All results below come from a machine-learned surrogate that estimates what the named method would give; none is a calculation or measurement. Some random noise has been added.

The surrogate HSE06 value of the association energy (energy released on pairing, with all species neutral) for the 1NN complex of Br at a site normally held by O with one Nb atom in place of a host Zr atom in zircon, ZrSiO4 is about 0.7 eV.
Next is W substituting for Ge and Si at a site normally held by O in adjacent positions in the GeO2 (P42/mnm) lattice, where surrogate HSE06 puts the defect-pair binding energy (all species neutral, positive for attraction) at about -1.5 eV.
For reference, the surrogate HSE06 pair binding energy (energy of the isolated neutral defects minus that of the neutral pair) for Fe at a site normally held by Ge paired with interstitial Cl at nearest-neighbour distance in rutile GeO2 is 1.8 eV.
Q: What is the surrogate HSE06 defect binding energy (pair and separate parts all uncharged, positive means bound) for cuprite Cu2O containing Ag substituting for Cu and the Cr interstitial as nearest neighbours? A: about 0.7 eV.
Modelling substitutional Al on the B site directly beside the S_i defect in cubic BN with surrogate HSE06, one finds that the pair dissociation energy (energy needed to split the neutral pair into isolated neutral defects) is 1.7 eV.
At the surrogate HSE06 level, the neutral-pair binding energy for a defect pair in SiC (F-43m) with Na substituting for Si next to the Fe-on-Si substitution is 1.1 eV.
We report the surrogate HSE06 pair binding energy (energy of the isolated neutral defects minus that of the neutral pair) for Ta on the Si sublattice and one Cd atom in place of a host Si atom on neighbouring sites in β-Si3N4 as 4.3 eV.
In the case of the first-neighbour pair formed by Sb on the O sublattice and substitutional Pd on the Sn site in SnO2, the neutral-state binding energy from surrogate HSE06 is 2.6 eV.
[surrogate HSE06] The neutral-pair binding energy (positive when the pair is more stable than its separate neutral parts) for interstitial Pd next to Li at a site normally held by Hf in monoclinic HfO2 is 6.3 eV.
If you need the defect binding energy (pair and separate parts all uncharged, positive means bound) for AlN containing Ga on the Al sublattice and one vanadium atom in an interstitial position as nearest neighbours, surrogate HSE06 gives 0.94 eV.
With exchange and correlation described by surrogate HSE06, the defect-defect binding energy for the 1NN complex of interstitial C with Y substituting for Ca in CaF2 (remark: all defects neutral) is about 4.4 eV.
The surrogate HSE06 pair binding energy for a defect pair in monolayer MoSe2 with substitutional B on the Mo site next to one Nb atom adsorbed on the sheet (remark: all defects neutral) is 4.8 eV.
As for substitutional La on the B site immediately neighbouring the B monovacancy in cubic BN, the neutral complex binding energy with surrogate HSE06 comes out at about 2.3 eV.
Applied to a pair of adjacent defects in zinc-blende AlAs comprising a vacancy on the Al sublattice and the H-on-As substitution, surrogate HSE06 gives the binding energy (drop in energy from two distant neutral defects to one neutral pair) as about 2.07 eV.
With the surrogate HSE06 functional, the defect-defect binding energy for a single Cl interstitial as a nearest neighbour of Cr substituting for Al in wurtzite AlN (remark: all defects neutral) works out to about 1.2 eV.
Going by surrogate HSE06, the pairwise binding energy for SiC (F-43m) with the Br-on-C substitution sitting right next to the Ru_i defect (remark: all defects neutral) should be about 1.2 eV.
At the surrogate HSE06 level, the neutral complex binding energy for the 1NN complex of a single Zr interstitial with a single Zr atom replacing Zn in zinc-blende ZnS is 1.0 eV.
